Surrogate-model predictions

compound	method	remark	ideal work of separation [J/m2]
Fm-3m BaF2(110) on F-43m GaP(110)	ML-r2SCAN+rVV10	-	0.26
Y3TaO7(100) covered by Lu2Sn2O7(110)	ML-r2SCAN+rVV10	-	1.44
BaSnO3(110) covered by Na(111)	ML-r2SCAN+rVV10	this method failed a lab check: work of separation	1.44
BaO-terminated BaZrO3(001)–Ir(111) interface	ML-r2SCAN+rVV10	this method failed a lab check: a work of adhesion's change between two substrates	0.94
N-terminated Ti3AlN(001)–Pb(111) interface	ML-r2SCAN+rVV10	this method has passed no lab check, and failed one on pairs that react	1.41
KBr(110) covered by CaCN2(01-12)	ML-r2SCAN+rVV10	-	0.45
P4/mmm FePt(101) on I4/mmm Sr3Ti2O7(001)	ML-r2SCAN+rVV10	this method failed a lab check: work of separation	0.79
c-BN(111)B covered by NdZn(111)	ML-r2SCAN+rVV10	this method failed a lab check: work of separation	2.88
Co2FeAl(110) covered by NiAl(110)	ML-r2SCAN+rVV10	-	4.59
BeF2(10-10) covered by FeNi(100)	ML-r2SCAN+rVV10	this method failed a lab check: work of separation	0.78
NaTmS2(0001) covered by TiRe(111)	ML-r2SCAN+rVV10	this method failed a lab check: work of separation	1.58
Pd3Te2(010) covered by Pt(110)	ML-r2SCAN+rVV10	-	3.21